Estimates for ideal, clean interfaces

Fd-3m La2Zr2O7(110) on R-3m RbHoO2(10-14) by ML-r2SCAN+rVV10 -> work of separation 0.89 J/m^2